Estimates, from a fitted model

# ML-estimated highest phonon frequency [cm⁻¹]; ML-estimated volume per atom V₀ [Å^3]; ML-estimated volume modulus [GPa]; ML-estimated Debye temperature [K]
Ag₃LuF₆ | 480 14.9 63 188
GdFe3B4S12 | 880 17.6 61 339
GaFeO4 (I41/amd) | 800 11.0 120 499
HfSnGe | 220 20 111 304
I₃N | 790 37 8.4 102
BeSiP₂ | 610 16.5 105 657
Rb₂HfS₂Cl₁₄ | 450 28 11.0 151
K3NaSn2O6 (C2/m) | 610 15.1 68 382
RbNa(BH₄)₂ | 2400 11.7 15.9 322
MnSb₂P₂ | 400 19.4 84 375
K6Ni2Mo3Se2O18 | 930 15.1 43.4 310
Ca2CdMoO6 | 780 12.7 131 442